Q: What does ML-DFT (r2SCAN) give for Au₁₂Nb₃SnTi₈ [#69]?
A: The ħω_p is 3.30 eV.